# Learned estimates of DFT results for possibly hypothetical materials (not simulated directly)

When a (100)-oriented surface of orthorhombic B2Ru2Zr (space group Fddd) is calculated with ML-r²SCAN, the workfunction is 4.4 eV.
We ran ML-r²SCAN on MnNb5Al9Ga5 (space group P1) and found that its plasma frequency ω_p is 2.3 eV.
When Ti6VO12 (space group P-1) is calculated with ML-r2SCAN+U (remark: without LO-TO splitting), the highest phonon wavenumber at q = 0 (without LO–TO splitting) is 728 cm^-1.
We ran ML-r²SCAN on tetragonal Ge4ScY3 (space group P4/mmm) and found that its plasma frequency ω_p is 3.9 eV.
We ran ML-r²SCAN on neutral V(Ti) in orthorhombic AgGa3Ti2 (space group Imm2) (titanium-rich environment) and found that its defect formation energy is 1.7 eV.
We ran ML-r²SCAN on the (010) surface of RhGeAs (space group Pmn21) and found that its workfunction is 4.9 eV.
We ran ML-HSE06 + SOC on InAs0.625P0.375/In0.3125Al0.6875As0.5P0.5 on InP(001) (remark: this method failed a lab check) and found that its valence band step from In0.3125Al0.6875As0.5P0.5 to InAs0.625P0.375 is 0.3 eV.
We ran ML-r2SCAN+rVV10 on monoclinic CrFe3Si4 (space group P21) and found that its E_form is -0.3 eV/atom.
When a-Si–Ta–O–N (30 at.% Si, 7 at.% Ta, 33.3 at.% O and 29.6 at.% N) is calculated with ML-r2SCAN+rVV10 (remark: a learned potential made the glass), the mass density ρ_m is 4.1 g/cm³.
When monoclinic AlCrF6In (space group C2) is calculated with ML-r2SCAN+U and HSE06, the total (electronic + ionic) dielectric constant is 10.
When orthorhombic OSSr2 (space group Pmn21) is calculated with ML-r2SCAN and r2SCAN+rVV10, the high-frequency dielectric constant is 4.0.
When the (001) surface of NaTlS3 (space group Cmc21) is calculated with ML-r2SCAN+rVV10, the ionisation energy is 4.6 eV.